Estimates for ideal, clean interfaces

According to ML-r2SCAN+rVV10, V₃B₂(201) with a TiAl(110) overlayer has a W_sep of 4 J/m2.

According to ML-r2SCAN+rVV10, Po(100) with a Mo₃Si(110) overlayer has a W_sep of 2.9 J/m2.